Learned estimates of DFT results for materials that may not exist (not simulated directly)

Pm-3m BaNbO<sub>3</sub>(110) on I4mm BaSrTi<sub>2</sub>O<sub>6</sub>(100) [perovskite (110)]
functional: ML-r2SCAN+rVV10
remark: this method failed a lab check
work of interfacial separation: 2.78 J/m^2

Fm-3m AcH<sub>2</sub>(111) on Fm-3m CeO<sub>2</sub>(110)
functional: ML-r2SCAN+rVV10
remark: this method failed a lab check
work of interfacial separation: 2.18 J/m^2

P6<sub>3</sub>/m Nb<sub>3</sub>Te<sub>4</sub>(10-10) on F-43m InP(100)
functional: ML-r2SCAN+rVV10
remark: this method failed a lab check
work of interfacial separation: 1.18 J/m^2

I4/mmm TiAl<sub>3</sub>(001) on I4<sub>1</sub>/amd TiO<sub>2</sub>(112), fit 2
functional: ML-r2SCAN+rVV10
remark: this method failed a lab check
work of interfacial separation: 2.00 J/m^2

I4<sub>1</sub>/amd Sn(110) on Fd-3m Gd<sub>2</sub>Sn<sub>2</sub>O<sub>7</sub>(110)
functional: ML-r2SCAN+rVV10
remark: this method failed a lab check
work of interfacial separation: 0.84 J/m^2

P6<sub>3</sub>/mmc Li<sub>3</sub>P(0001) on Fm-3m PbSe(110)
functional: ML-r2SCAN+rVV10
remark: this method failed a lab check
work of interfacial separation: 0.72 J/m^2

P-4m2 CdZnTe<sub>2</sub>(100) [zincblende (110)] on Pnnm PtO<sub>2</sub>(110)
functional: ML-r2SCAN+rVV10
remark: this method failed a lab check
work of interfacial separation: 1.61 J/m^2

P-6m2 WC(10-10) on P-4m2 InGaSb<sub>2</sub>(100) [zincblende (110)]
functional: ML-r2SCAN+rVV10
remark: this method failed a lab check
work of interfacial separation: 1.66 J/m^2

Cmcm NbB(001) on Pm-3m TmTl(100), fit 3
functional: ML-r2SCAN+rVV10
remark: this method failed a lab check
work of interfacial separation: 3.56 J/m^2

Pnma PtGe(001) on F-43m ZnS(110)
functional: ML-r2SCAN+rVV10
remark: this method failed a lab check
work of interfacial separation: 0.71 J/m^2

Pm-3m MgAu(100) on I4/mmm Ca2ZnN2(001)
functional: ML-r2SCAN+rVV10
remark: this method failed a lab check
work of interfacial separation: 1.18 J/m^2

Pm-3m YbPd(110) on Pm-3m SrTiO<sub>3</sub>(110)
functional: ML-r2SCAN+rVV10
remark: this method failed a lab check
work of interfacial separation: 1.89 J/m^2